In0.75Ga0.25As0.1875P0.8125/In0.375Ga0.625P interface, pseudomorphic on InP(001) by ML-HSE06+SOC (remark: this method failed a lab check) → electron barrier from the first layer into the second 0.24 eV
GaAs0.375Sb0.625/In0.125Al0.875P0.8125Sb0.1875 interface, pseudomorphic on GaAs(001) by ML-HSE06+SOC (remark: this method failed a lab check) → electron barrier from the first layer into the second -0.30 eV
In0.8125Al0.1875P/Zn0.5Mg0.5Se0.5Te0.5 on InP(110) by ML-HSE06+SOC (remark: this method failed a lab check) → electron barrier from the first layer into the second 0.60 eV
In0.8125Ga0.1875As/GaAs0.375Sb0.625 on InP(110) by ML-HSE06+SOC (remark: this method failed a lab check) → electron barrier from the first layer into the second 0.62 eV